Estimates for ideal, clean interfaces

Ti₃AlN (110) on top of ZnGa₂O₄ (100)
functional: estimated r2SCAN+rVV10
remark: this method failed a lab check: work of separation
interface separation energy: 4.22 J/m^2

ScTaO₄ (010) on top of tetragonal HfO₂ (100)
functional: estimated r2SCAN+rVV10
interface separation energy: 1.92 J/m^2

TaS₂ (0001) on top of MgAl₂O₄ (111)
functional: estimated r2SCAN+rVV10
remark: this method failed a lab check: work of separation
interface separation energy: 1.1 J/m^2

Nb₃B₄ (001) on top of Nb₃Au (100)
functional: estimated r2SCAN+rVV10
interface separation energy: 4.54 J/m^2